Estimates, from a fitted model

Each compound, then its ML-estimated energy gap [electronvolts]
K0.96Na0.04H (Fm-3m): 5.01
Zn2GeSe4 (Pnma): 2.00
Tl2Cu2PbS4: 0.95
Se0.88Rh0.12: 1.14
KCdP: 1.05
MgSnAs2: 1.11
Sr5Mn0.09P2.91BrO12: 5.35
Mn2OS: 2.76
Ga1.9In0.1SiS5 (Pnnm): 3.41
Na2NiTe8: 0.61
ClO5SmTe2: 3.73
K2Nd4Cu4S9: 1.87
TbAgW2O8: 3.46
Al2ZnP2S5: 2.73
Nd0.65Lu0.35AsO4: 5.30
Ba2BrN: 1.92